# ML estimates for known or invented materials

Calculations on Ga vacancy in InGaSe2 (P3m1) (in the growth that favours it most) with ML-r²SCAN+rVV10 with HSE06 band edges (remark: further charges may be stable) yield a formation energy with the Fermi level at midgap of 1.46 eV.
Calculations on a $\mathrm{Ge_{P}}$ center in Ga$_3$AlP$_4$ (C2/c, monoclinic) with an ML model of the study of a defect (r²SCAN, against HSE06's band edges) (remark: further charges may be stable) yield a defect formation energy E$_f$ (E$_F$ at midgap, most favorable chemical potentials) of 0.66 eV.
Calculations on a $\mathrm{H_{i}}$ center in GaB$_{26}$As$_{27}$ (F$\bar{4}$3m, cubic) with an ML model of the study of a defect (r²SCAN, against HSE06's band edges) (remark: further charges may be stable) yield a defect formation energy E$_f$ (E$_F$ at midgap, most favorable chemical potentials) of 2.68 eV.
Calculations on a $\mathrm{Va_{Se}}$ center in Be$_3$ZnSe$_4$ (P$\bar{4}$3m, cubic) (under the most favorable growth conditions for the defect) with ML-r²SCAN+rVV10 with HSE06 band edges (remark: further charges may be stable) yield a formation energy with the Fermi level at midgap of 2.72 eV.
Calculations on a $\mathrm{N_{O}}$ center in MgSiO$_3$ (C2/c, monoclinic) (under the most favorable growth conditions for the defect) with ML-r²SCAN with HSE06 band edges (remark: further charges may be stable) yield a formation energy with the Fermi level at midgap of 1.49 eV.
Calculations on a $\mathrm{Va_{Sb}}$ center in SrTaSbO$_6$ (P$\bar{3}$1c, trigonal) (under the most favorable growth conditions for the defect) with ML-r²SCAN with HSE06 band edges (remark: further charges may be stable) yield a formation energy with the Fermi level at midgap of 6.96 eV.
With ML-r²SCAN+rVV10 with HSE06 band edges, we obtain for a $\mathrm{F_{Te}}$ center in As$_2$Te$_3$ (C2/m, monoclinic) (under the most favorable growth conditions for the defect) (remark: further charges may be stable) a formation energy with the Fermi level at midgap of 0.98 eV.
With ML-r²SCAN with HSE06 band edges, we obtain for a $\mathrm{Ca_{Cu}}$ center in Cu$_2$BeSnS$_4$ (I$\bar{4}$2m, tetragonal) (under the most favorable growth conditions for the defect) (remark: further charges may be stable) a formation energy with the Fermi level at midgap of 1.77 eV.
Calculations on a $\mathrm{Mo_{V}}$ center in V$_2$O$_5$ (C2/m, monoclinic) with an ML model of the study of a defect (r²SCAN+rVV10, against HSE06's band edges) (remark: further charges may be stable) yield a defect formation energy E$_f$ (E$_F$ at midgap, most favorable chemical potentials) of -0.89 eV.
Calculations on a $\mathrm{H_{i}}$ center in Mg$_2$CdTe$_2$Se (Cmc2$_1$, orthorhombic) with an ML model of the study of a defect (r²SCAN+rVV10, against HSE06's band edges) (remark: further charges may be stable) yield a defect formation energy E$_f$ (E$_F$ at midgap, most favorable chemical potentials) of 1.92 eV.
With ML-r²SCAN+rVV10 with HSE06 band edges, we obtain for Er on Zr's site in ZrMo2O8 (C2/m) (in the growth that favours it most) (remark: further charges may be stable) a formation energy with the Fermi level at midgap of 1.14 eV.
Calculations on a $\mathrm{Va_{Na}}$ center in Na$_6$FeCo$_3$Se$_6$S (P2$_1$/c, monoclinic) (under the most favorable growth conditions for the defect) with ML-r²SCAN with HSE06 band edges (remark: further charges may be stable) yield a formation energy with the Fermi level at midgap of 0.36 eV.